Estimates, from a fitted model

Columns: ML-estimated characteristic Debye temperature [K]; ML-estimated bulk modulus [GPa]
Mg3Si4 468, 64
AlRe$_{3}$ 332, 299
EuCo2Sb9 250, 79
Ta$_{0.92}$Hf$_{0.08}$ 251, 190
Na2InAu 182, 35.2
AlRhBi$_{2}$ 168, 74
ZnAg$_{2}$GeTe$_{4}$ 177, 42.5
Fe$_{41}$Mo$_{8}$ 443, 178
Au$_{0.1}$Ir$_{0.9}$Te$_{2}$ 193, 79
Ni$_{2}$Ga$_{4}$Ta$_{2}$O$_{13}$ 492, 191
Be4P3 729, 94
Sc$_{2}$LaGe$_{2}$ 328, 72
CsCaAlF6 342, 45.2
Nb3V0.9Ta0.1S6 415, 111
TiTaNbBe 306, 147
Cr$_{3}$Na$_{2}$As$_{3}$ 246, 46.9
Mo$_{2.7}$Ru$_{2.3}$Si$_{3}$ 439, 243
In$_{20}$P$_{4}$Se 174, 44.9
TaSi$_{2}$Ir$_{2}$ 265, 244
InMn$_{5}$ 348, 100
Li4AlFeP3 459, 50
Zr$_{0.57}$Ta$_{0.43}$ 168, 116
TiP$_{1.82}$S$_{0.18}$ 597, 143
Nb$_{0.14}$Mo$_{0.86}$O$_{2}$ 565, 225